Properties predicted by machine learning for known or invented materials:

ML HfS<sub>2</sub> on a Ru(11-20) electrode by ML-r²SCAN+rVV10 => unrelaxed work of separation 2.78 J/m²
monolayer GaSe on Re(0001) by ML-r²SCAN+rVV10 => unrelaxed work of separation 1.00 J/m²